{"compound": "Cd₃CaO₄", "space_group": "I4/mmm, no. 139", "method": "ML-r2SCAN", "remark": "without LO-TO splitting", "top zone-centre optical mode [cm⁻¹]": 426}